Task: estimate the ML-r²SCAN result for ThHo₂B₂ (Fddd, no. 70).
Answer: bulk modulus 74 GPa

Q: What does ML-r²SCAN give for YAgGa₂ (Pnma, no. 62)?
A: The plasma frequency is 2.00 eV.

Task: estimate the ML-r²SCAN+rVV10 result for the (001) surface of Hg2Cd3Se5 (C2) (from the bulk band edges).
Answer: ionization potential 5.66 eV

Task: estimate the ML-r²SCAN+rVV10 result for Sr3TaO5 (P63/m).
Answer: bulk modulus 90 GPa

Q: What does ML-r²SCAN give for Cs₆Ba₂Zr₂BiTe₆Pt (C2, no. 5) (temperature: 300)?
A: The mean lattice thermal conductivity with one isotope of each element at 300 K by the Boltzmann equation in r2SCAN is 0.275 W/(m K).

Task: estimate the ML-HSE06 result for a Se substitutional on O in PtP₂O₆ (Pmna, no. 53) (remark: further charges may be stable).
Answer: transition level above valence band (+1/0) 0.45 eV

Q: What does ML-r²SCAN+rVV10 with HSE06 band edges give for single-layer GaSe contacted by NiSi₂(110) (remark: this method failed a lab check)?
A: The electron barrier is 1.31 eV.

Q: What does ML-LDA give for Lu2PdAl8 (Pbam)?
A: The shear modulus is 66 GPa.

Task: estimate the ML-PBEsol result for Mn₃Nb(0001) surface (R3̄m, no. 166).
Answer: work function 4.16 eV

Q: What does ML-r²SCAN+rVV10 give for fcc Cu(111) on top of orthorhombic Hf₃AlN(010) (remark: this method failed a lab check)?
A: The work of separation is 3.99 J/m².

Q: What does ML-r²SCAN with hybrid band edges give for a-Be₀.₈Ti₀.₂O₁.₂ on a 4H-SiC substrate (remark: a learned potential made the glass; this method failed a lab check)?
A: The electron barrier is 0.47 eV.

Task: estimate the ML-r²SCAN with HSE06's shift result for Zr₀.₆₂Ba₀.₃₈O₀.₈₃N₀.₅₃ glass (remark: a learned potential made the glass; this method failed a lab check).
Answer: predicted Tauc gap 3.15 eV

Q: What does ML-r²SCAN+rVV10 give for rhombohedral Al₂O₃(0001) on top of tetragonal Cu₂ZnSiTe₄(001) (remark: this method failed a lab check)?
A: The work of separation is 0.88 J/m².

Q: What does ML-HSE06 give for a S substitutional on O in Sr₂GeO₄ (Fddd, no. 70) (remark: further charges may be stable)?
A: The transition level above valence band (+1/0) is 1.30 eV.

Task: estimate the ML-r²SCAN result for a neutral Te-site vacancy in Cs₃SrBiZrTe₃ (P1̄, no. 2) (Te-rich).
Answer: formation energy 4.00 eV

Task: estimate the ML-r²SCAN+rVV10 result for Fr2BeBr4 (Ibam).
Answer: hole mass 3.3 m_e

Task: estimate the ML-PBEsol+U result for Ba2NaAgF12 (R3).
Answer: electronic permittivity 3.56

Task: estimate the ML-r²SCAN+rVV10 result for amorphous Al76Zr18Hf6 oxide (remark: a learned potential made the glass).
Answer: formation energy -3.34 eV/atom

Task: estimate the ML-r²SCAN with HSE06 band edges result for a Br substitutional on S in Zn₂MgSiSeS₃ (Cm, no. 8) (in the growth that favours it most) (remark: further charges may be stable).
Answer: formation energy with Fermi level in mid gap 1.03 eV

Q: What does ML-r²SCAN+rVV10 give for Ca₂SBi₂(0001) surface (R3̄m, no. 166)?
A: The work function is 4.75 eV.

Q: What does ML-r²SCAN+rVV10 give for Al₃In₂GaAg₆Se₁₂ (I4̄, no. 82) (at 300 K)?
A: The isotopically pure lattice thermal conductivity is 0.45 W/(m K).

Task: estimate the ML-r²SCAN result for AgAlS2 (I-42d) (temperature: 300).
Answer: mean lattice thermal conductivity with one isotope of each element at 300 K by the Boltzmann equation in r2SCAN 1.08 W/(m K)

Task: estimate the ML-r²SCAN+rVV10 with HSE06 band edges result for Bi(0001) on CaO(001) (rock salt structure).
Answer: electron barrier 3.65 eV

Task: estimate the ML-r²SCAN result for the Mg₃Be/a-HfSiO₄ interface (remark: a learned potential made the glass).
Answer: unrelaxed work of separation 1.48 J/m²

Q: What does ML-r²SCAN give for BaPdSe₂(131) surface (Cmcm, no. 63)?
A: The ionization potential is 4.48 eV.

Q: What does ML-r²SCAN give for La2Zn3CuGa4 (P-4m2)?
A: The formation energy is -0.55 eV/atom.

Task: estimate the ML-r²SCAN, from the Fermi surface result for U₃Mn₈Nb₄Ni₁₆Mo₈ (P3̄m1, no. 164).
Answer: mean plasma frequency 1.63 eV

Q: What does ML-r²SCAN with HSE06's shift give for amorphous Y38Hf34Nb20Zr8 oxide (remark: a learned potential made the glass; this method failed a lab check)?
A: The predicted Tauc gap is 4.53 eV.

Task: estimate the ML-r²SCAN result for a dilute Bi impurity in Hf (P6₃/mmc, no. 194).
Answer: heat of solution from its element -0.21 eV

Q: What does ML-r²SCAN+rVV10 give for Y₂W₂Ge₂C(311) surface (C2/m, no. 12)?
A: The surface energy is 1.98 J/m2.

Q: What does ML-r²SCAN give for CuPtGe2 (Pmc21)?
A: The plasma frequency is 4.89 eV.

Task: estimate the ML-r²SCAN with HSE06 band edges result for interstitial Cu in Cu₂SiSe₃ (Cc, no. 9) (in the growth that favours it most) (remark: further charges may be stable).
Answer: formation energy with Fermi level in mid gap 1.39 eV